Approximate values: calculated results with some random noise added.

According to approximate HSE06 + spin-orbit coupling, the CBO (In0.25Al0.75Sb relative to GaAs0.3125Sb0.6875) for GaAs0.3125Sb0.6875/In0.25Al0.75Sb on GaSb(001) equals 0.9 eV.
We report the approximate HSE06 + spin-orbit coupling CBO (In0.25Ga0.75Sb relative to In0.5625Ga0.4375As) for an InGaAs (56.25% In)/InGaSb (25% In) heterostructure, strained to InAs (001) as about 0.61 eV.
Evaluating the CBO (Zn0.5625Mg0.4375S0.25Se0.75 relative to Zn0.75Cd0.25S0.75Te0.25) for Zn0.75Cd0.25S0.75Te0.25/Zn0.5625Mg0.4375S0.25Se0.75 on GaAs(001) with approximate HSE06 + spin-orbit coupling gives about 0.60 eV.
We consider a Zn0.5Cd0.5S0.6875Se0.3125/Zn0.125Cd0.0625Mg0.8125S heterostructure, strained to GaAs (001), for which the approximate HSE06 + spin-orbit coupling CBO (Zn0.125Cd0.0625Mg0.8125S relative to Zn0.5Cd0.5S0.6875Se0.3125) is 0.84 eV.
The approximate HSE06 + spin-orbit coupling number for the CBO (CdS relative to ZnSe0.5Te0.5) of a ZnSeTe (50% Te)/CdS heterostructure, strained to InP (001) is -1.1 eV.
At the approximate HSE06 + spin-orbit coupling level, the CBO (Ge relative to Al0.875Ga0.125As) for an AlGaAs (87.5% Al)/Ge heterostructure, strained to Al0.875Ga0.125As (110) (remark: this method failed a lab check: barrier for electrons) is -0.09 eV.
Entry for a CdMgS (75% Cd)/CdS heterostructure, strained to InP (001): approximate HSE06 + spin-orbit coupling CBO (CdS relative to Cd0.75Mg0.25S) = -0.49 eV.
For β-Al0.5In0.5GaO3/β-Al1.25Ga0.75O3 on β-Ga2O3(010), we find the approximate dielectric-dependent hybrid + spin-orbit coupling CBO (β-Al1.25Ga0.75O3 relative to β-Al0.5In0.5GaO3) to be 1.30 eV.
Approximate HSE06 + spin-orbit coupling | a Hg0.25Cd0.75S0.8125Se0.1875/MgSeTe (6.25% Te) heterostructure, strained to InP (001) | CBO (MgSe0.9375Te0.0625 relative to Hg0.25Cd0.75S0.8125Se0.1875) | 1.4 eV
Method: approximate dielectric-dependent hybrid + spin-orbit coupling; property: CBO (β-Al0.5Ga1.5O3 relative to β-Al0.75In0.25GaO3); structure: a β-Al0.75In0.25GaO3/β-(Al0.25Ga0.75)2O3 heterostructure, strained to β-Ga2O3 (−201); value: about -0.28 eV.
For the CBO (GaAs0.1875P0.8125 relative to In0.375Ga0.625P) for In0.375Ga0.625P/GaAs0.1875P0.8125 on GaAs(001), the approximate HSE06 + spin-orbit coupling value is -0.2 eV.
For an InAsP (18.75% P)/In0.0625Al0.3125Ga0.625Sb heterostructure, strained to GaSb (001), the approximate HSE06 + spin-orbit coupling CBO (In0.0625Al0.3125Ga0.625Sb relative to InAs0.8125P0.1875) is about 1.10 eV.
Approximate HSE06 + spin-orbit coupling puts the CBO (Si0.65625Ge0.34375 relative to Si) for a Si/SiGe (34.375% Ge) heterostructure, strained to Si (110) at 0.33 eV.
The CBO (InP relative to In0.5Al0.125Ga0.375As) for In0.5Al0.125Ga0.375As/InP on InP(001), according to approximate HSE06 + spin-orbit coupling, is 0.24 eV.
